Machine-learning estimates for materials that may not exist.

Task: estimate the ML-r2SCAN, quasi-harmonic to first order result for monoclinic Ba₇LaZr₂NiB₂Ru₅ in Cm, no. 8.
Answer: mean linear thermal expansion coefficient at 300 K from r2SCAN 12.8 ppm/K

Task: estimate the ML-DFT (r2SCAN) result for the (110) surface of HfMn7C in P4/mmm.
Answer: surface energy 1.77 J/m^2